Surrogate-model predictions

compound  space group  system  method  remark  result
cubic BN  -  F_N substitutional defect as a nearest neighbour of substitutional Si on the B site  surrogate HSE06  shallow levels aren't counted  E(+3/+2) − E_VBM 2.12 eV
wurtzite GaN  P63mc  Mn_Ga-Sb_Ga complex  ML-predicted HSE06  shallow levels aren't counted  +2/+1 charge-state transition energy above the VBM 0.82 eV
c-Si  -  substitutional indium dopant next to an interstitial vanadium atom  ML-estimated hybrid DFT (HSE06)  shallow levels aren't counted  (+/0) donor level above the valence band 0.85 eV
α-Al2O3  -  Cu on Al's site next to interstitial Na  surrogate HSE06  shallow levels aren't counted  0/-1 level, VBM-referenced 3.42 eV